Learned estimates of DFT results for real and hypothetical materials (not first-principles results).

Compound  Symmetry  System  Functional  Ionization potential [eV]
Ag2O4Se(011) slab  Fddd  from the bulk band edges  ML-HSE  7.1
Ca3SrPd4O12  I4mm  (105) surface, from the bulk band edges  ML-r²SCAN  5.7
rubidium magnesium fluoride RbMgF3  Pm-3m  (111) surface, from the bulk band edges  ML-HSE  9.0
Li2Be4SiP2  I4/mmm  (112) surface, from the bulk band edges  ML-HSE  4.1
aluminogermanate sodalite Al3Ge3ILi4O12(210) slab  -  from the bulk band edges  ML-r²SCAN  7.1
strontium niobium oxide Sr4Nb2O9  P6_3/m  (0001) surface, from the bulk band edges  ML-HSE  4.5
magnesium aluminum selenide MgAl2Se4  C2/m  (100) surface, from the bulk band edges  ML-r²SCAN  5.7
Ruddlesden–Popper F4K2Ni(110) slab  -  from the bulk band edges  ML-r2SCAN+U  7.2
As2P4O13  C2/c  (20-1) surface, from the bulk band edges  ML-HSE  9.9
Al2MgP4Si(110) slab  P-42m  from the bulk band edges  ML-r2SCAN+rVV10  5.7
AlGaPNO8  Cmcm  (010) surface, from the bulk band edges  ML-r²SCAN  9.0
Cu2MnSiTe4(101) slab  I-42m  from the bulk band edges  ML-r2SCAN+rVV10  5.1
CoO9Ra3Sb2(10-10) slab  P6_3/mmc  from the bulk band edges  ML-HSE  5.0
barium niobium oxide BaNb2O6  Pbcn  (110) surface, from the bulk band edges  ML-r²SCAN  6.7
NiPS3(31-2) slab  C2/m  from the bulk band edges  ML-HSE  6.8
NaAsTe  R-3  (3-2-12) surface, from the bulk band edges  ML-HSE  5.0